yttrium thiophosphate in I4_1/acd, temperature: 300 by ML-r²SCAN -> directionally averaged lattice thermal conductivity κl at 300 K for a monoisotopic composition (Peierls–Boltzmann equation, r2SCAN) 1.48 W/m-K
GeAs4S8 in F-43m by ML-r²SCAN -> directionally averaged lattice thermal conductivity κl at 300 K for a monoisotopic composition (Peierls–Boltzmann equation, r2SCAN) 1.30 W/m-K